Properties predicted by machine learning (not simulated directly).

formula & symmetry & case & functional & remark & result \\
\hline
Hf$_{5}$Si$_{3}$(10$\bar{1}$0) covered by NiAl(110) & - & - & ML-r2SCAN+rVV10 & this method failed a lab check & work of separation 3.7 J/m2 \\
CrRu7 & P-6m2 & Ru migration by the vacancy mechanism, path: the easiest & ML-r2SCAN on a learned potential's paths & - & diffusion barrier 2.0 eV \\
Ba4MgSi3B2O14 & P1 & - & ML-DFT (r2SCAN) & - & optical permittivity ε$_{opt}$ 2.9 \\
Ti$_{3}$VGe$_{2}$C$_{2}$ & P3m1 & - & ML-DFT (r2SCAN) & - & incompressibility 174 GPa \\
Mg$_{2}$Zn$_{8}$Hg$_{10}$Se$_{15}$S$_{5}$ & Pc & (010) surface & ML-r2SCAN+rVV10 & - & ionization energy 5.9 eV \\
SiClF3 & P21 & - & ML-r2SCAN+rVV10 & - & predicted E$_{g}$ 7.0 eV \\
Cs(H$_{2}$SeO$_{3}$)(HSeO$_{3}$) & P2$_{1}$2$_{1}$2$_{1}$ & - & ML-DFT (r2SCAN) & - & effective mass of electrons 4 m_e \\
amorphous SiO$_{2}$/HfO$_{2}$ with a mixed-oxide dipole layer (75% B, 25% Nb) & - & - & ML-DFT (r2SCAN) & a learned potential made the glass; this method failed a lab check; the HfO2 is largely crystalline & shift in threshold voltage -0.14 V \\
Cu2In2Te3S & C2 & (010) surface, from the bulk band edges & ML-DFT (r2SCAN) & - & ionization energy 4.9 eV \\
amorphous Si53Zr47 oxide & - & - & ML-r2SCAN+rVV10 & a learned potential made the glass & tensile modulus 85 GPa \\
Ti alloyed with Se (T = 800 K) & - & - & ML-DFT (r2SCAN) & - & Gibbs energy of GB segregation -0.6 eV \\
Fm-3m Rb2Te(111) on Fm-3m PbS(110) & - & - & ML-r2SCAN+rVV10 & this method failed a lab check & work of separation 0.4 J/m2 \\
MgRh3In2 & R-3 & - & ML-DFT (r2SCAN) & - & plasma frequency ω$_{p}$ 4.4 eV \\
Cd$_{4}$OS$_{3}$ & Pmn2$_{1}$ & N-for-O substitution, under the most favorable growth conditions for the defect & ML-r2SCAN with HSE06 band edges & further charges may be stable & defect formation energy at mid-gap 3.1 eV \\
Na$_{6}$TePt$_{3}$O$_{11}$ & I$\bar{4}$2m & - & ML-DFT (r2SCAN) & - & effective mass of electrons 1.8 m_e \\
orthorhombic antiperovskite Ca$_{3}$GeO & Pnma & - & ML-r2SCAN+rVV10 & - & effective mass of a hole (m*$_{h}$) 0.20 m_e \\
Mg$_{4}$CoNi$_{2}$B$_{6}$O$_{18}$ & R$\bar{3}$ & - & ML-r2SCAN+U & - & modulus of rigidity (G) 99 GPa \\
Cu$_{2}$AlSe$_{2}$S & Cc & - & ML-DFT (r2SCAN) & - & plasma frequency ω$_{p}$ 2.4 eV \\
La$_{3}$GdY$_{3}$BiO$_{2}$ & Cmmm & neutral O vacancy, O-rich limit & ML-DFT (r2SCAN) & - & energy of formation 6.7 eV \\
La15YMg4 & P4/mmm & - & ML-DFT (r2SCAN) & without LO-TO splitting & ω$_{max}$(Γ) 170 cm⁻¹ \\
LiAu$_{4}$I$_{3}$Br$_{2}$ & C222$_{1}$ & - & ML-HSEsol & - & low-frequency dielectric constant 6.0 \\
ZrCl$_{2}$(0001) covered by BeSe(110) & - & - & ML-r2SCAN+rVV10 with HSE06 band edges & - & VBO (film relative to the substrate) -1.9 eV \\
c-BN(110) covered by NaErS$_{2}$(10$\bar{1}$4) & - & - & ML-r2SCAN+rVV10 with HSE06 band edges & 4f levels left out & VBO (film relative to the substrate) 1.4 eV \\
AgZn3Pd(PO4)3 & C2/c & - & ML-r2SCAN+rVV10 & - & effective mass of a hole (m*$_{h}$) 6 m_e \\